Estimates, from a fitted model

For each compound: ML-estimated Debye temperature [K]; ML-estimated fusion temperature [K]
NBr is 117 237
Pt0.74Zr0.26 is 323 2326
GdSm2Cs3As2O11 is 299 1642
Zr3.35Sn0.65 is 268 1869
TlIr2Te3.94Se0.06 is 161 1233
Ag2SrGeSe4 is 176 1119
PCu2In is 264 936
Co0.54Ni0.46 is 459 1668